Estimates, from a fitted model

# ML-estimated Young's modulus [GPa]
Pt4.58Rh1.42 | 215
Ta0.297Nb0.033Fe0.335Al0.335 | 241
Ce0.54Ta0.22V0.2352Nb0.0048C | 220
Ti0.4V0.6C | 482
Cr2TaNbS8 | 84
Co3Al | 172
RbSrSb | 27.6
TiGe | 196